Wherever a method is named below, the value is a machine-learned estimate of what it would give, not a calculation or measurement. Some random noise has been added.

Checked the ML-r2SCAN segregation energy for a single Mo interstitial at the buried interface of Ru2Si-covered SiGe(001) (remark: an idealized interface) and got -1.96 eV.
The ML-r2SCAN+rVV10 prediction for the relaxed work of separation of a film of Rh(001) on zircon-type ScPO4(100) with an amount of S equivalent to 1 ML at the interface (remark: this method failed a lab check: a work of adhesion's change between two substrates) is 0.3 J/m².
Method: ML-HSE06; property: binding energy (drop in energy from two distant neutral defects to one neutral pair); structure: Au occupying one Ti site in the first coordination shell of a vacant Ti site in TiO2 (I41/amd); value: 1.0 eV.
The binding energy (separated minus paired, all defects neutral) that ML-HSE06 assigns to a single C vacancy with Zr on the Si sublattice as its nearest neighbour in 3C-SiC is 1.8 eV.
ML-r2SCAN | Ta(110) in contact with Pd2Si(10-11) (Fe2P structure) across an interface containing 8.2 atoms of Cl per square nanometre (remark: not checked against measurements) | impurity-modified work of separation | about 0.20 J/m²
The ML-HSE06 functional places the neutral-pair binding energy (positive when the pair is more stable than its separate neutral parts) for Li at a site normally held by Ge and a single Cr interstitial side by side in SiGe at 2.2 eV.
